Properties predicted by machine learning for materials that may not exist.

| Formula | Symmetry | Case | Theory | Remark | Result |
|---|---|---|---|---|---|
| Ge0.03125Si0.96875/Ge heterojunction, strained to Si0.25Ge0.75 (001) | - | - | ML-HSE06 + spin-orbit coupling | this method failed a lab check | conduction band offset E_c(Ge) − E_c(Si0.96875Ge0.03125) 0.71 eV |
| KLiBeF4 | P63 | - | ML-r²SCAN | - | hole mass 12.4 m_e |
| NbS on top of Si(110) | - | - | ML-r2SCAN with HSE06 band edges | this method failed a lab check | n-type SBH 0.22 eV |
| CaSi2P2 | No. 105 | - | ML-r²SCAN | - | bulk modulus K 67 GPa |
| Cu8GaAl2 | C2/m | (100) surface | ML-r²SCAN | - | γ_surf 1.48 J m-2 |
| amorphous Zn-Zr-W-O (cation ratio Zn:Zr:W = 67:23:10) | - | - | ML-r²SCAN | a learned potential made the glass | DC dielectric constant 17.1 |
| single-layer GaS/Ag(111) | - | - | ML-r2SCAN+rVV10 | - | work of adhesion W_adh for rigid separation 0.44 J m-2 |
| Si4Zn2CN | No. 164 | - | ML-r²SCAN | - | ω_p 3.93 eV |
| AuInHfO5 | No. 1 | - | ML-r²SCAN | - | electronic dielectric constant 5.21 |
| Ba2Mg17 | No. 166 | - | ML-r²SCAN | - | enthalpy of formation -0.05 eV atom⁻¹ |
| U2RuGa8 | No. 123 | - | ML-r²SCAN | - | ω_p 3.06 eV |
| P63/mmc Er(10-11) on R-3m ZnCl2(0001) | - | - | ML-r2SCAN+rVV10 with HSE06 band edges | this method failed a lab check; 4f levels left out | n-type SBH 0.88 eV |
| crystalline Al3Ta on amorphous ZrO2 | - | - | ML-r²SCAN | a learned potential made the glass | work of adhesion W_ad for rigid separation 2.33 J m-2 |
| CaNi5Si2 | I4/mmm | - | ML-r²SCAN | - | bulk modulus K 134 GPa |
| LuAl3O6 | No. 137 | - | ML-HSE06 with spin-orbit coupling where it matters, averaged at 300 K | - | average hole effective mass (HSE06) 2.34 m_e |
| Cs4Mg3Cd3Te8 | No. 23 | aluminum dopant on a magnesium site | an ML model of the study of a defect (r2SCAN+rVV10, against HSE06's band edges, with one trapped carrier's self-interaction removed) | further charges may be stable | mid-gap defect formation energy in the most favourable chemical-potential limit 0.09 eV |